Approximate values from a learned model for possibly hypothetical materials (not simulated directly):

KRbMg2Si4O10F2 in C2/m by ML-r²SCAN → static k value 5.95
K1 O7 Si1 V2 in P2/c, monoclinic by ML-r2SCAN+U and HSE06 → static k value 8.5